Crystal	Space group	Case	Theory	Remark	Result
(010) AsCo3Nb3SSb surface	C2/m	-	ML-r²SCAN	-	work function 4.14 eV
BiN2O9P	Cc	-	ML-r²SCAN	-	optical dielectric constant calculated with r2SCAN 3.11
B2Mg3N4	Pnnm	native Mg interstitial	ML-r²SCAN with HSE06 band edges	further charges may be stable	(+/0) level relative to the valence band maximum 3.51 eV
NaS4Tl2U	P2/m	-	ML-r²SCAN+rVV10	-	E_f -1.17 eV/atom